compound  space group  functional  result
Al2MnNiO6  P-1, no. 2  ML-GGA-PBEsol  estimated band-gap energy 0.70 eV
Au4Pd12SnTl9Zn3  Cm, no. 8  ML-r2SCAN meta-GGA  intrinsic resistivity at 300 K 23.5 μΩ-cm
Mn2WO5  P1  ML-r²SCAN+U  effective mass (holes) 5.2 mₑ
B6Ir8Y3(012)  Fmmm, no. 69  an ML model of the study of adsorption in HSE06 (starting from r²SCAN's structures)  ΔE_ads(CO) at the HSE06 level -2.37 eV